Predictions of a model fitted to DFT for materials that may not exist (not simulated directly)

[ML-r²SCAN with hybrid band edges] amorphous Si0.8Ga0.2O1.38P0.35 on 4H-SiC (remark: a learned potential made the glass; this method failed a lab check): conduction band step from 4H-SiC to Si0.8Ga0.2O1.38P0.35 = 2.3 eV